Provenance: each value below was estimated by a machine-learned model emulating the named method, and none was calculated or measured. Some random noise has been added.

This section concerns a film of Ag(111) on MoO2(-101) with 12.0 atoms of fluorine per square nanometre at the interface (remark: not checked against measurements), whose relaxed interfacial work of separation in ML-DFT (r2SCAN) is 0.9 J m-2.
For a system consisting of Te_S–Ag_i in 2H-WS2, the ML-hybrid DFT (HSE06) Eb for neutral defects (positive if bound) is 0.35 eV.
The ML-hybrid DFT (HSE06) number for the binding energy (positive if they attract) (between neutral defects) of Fe_i-Na_i in zircon-type HfO4Si is 0.47 eV.
System: the O_i-Zn_Si associate in diamond cubic silicon (Fd-3m, #227); functional: ML-hybrid DFT (HSE06); binding energy E_b for neutral defects (isolated defects minus complex): 0.78 eV.
For a Sb-on-Si substitution complexed with a Ru-on-Ge substitution in zinc-blende SiGe (atomically ordered alloy), the association energy for neutral pair from neutral constituents (energy released on pairing) expected from ML-hybrid DFT (HSE06) is 1.57 eV.
If you need the interfacial segregation energy for an interface between NbH2 and Si(110) containing one tellurium atom in place of a host Si atom (remark: an idealized interface), ML-DFT (r2SCAN) gives -1.5 eV.
When Cr on Ge's site next to Sn on Ge's site in zinc-blende SiGe (F-43m, an ordered alloy) is treated with ML-hybrid DFT (HSE06), the complex binding energy for neutral pair from neutral constituents (positive if bound) is 0.1 eV.
The ML-r²SCAN+rVV10 functional places the work of separation after relaxation for the Bi(0001)/baddeleyite-type ZrO2(001) stack with 0.33 ML of boron between the layers (remark: this method failed a lab check: a work of adhesion's change between two substrates) at 0.3 J m-2.
This section concerns Ta(110) on Nb2O5(111) with sulfur at a coverage of 0.38 ML between them (remark: not checked against measurements), whose relaxed interfacial work of separation in ML-DFT (r2SCAN) is about 0.0 J m-2.
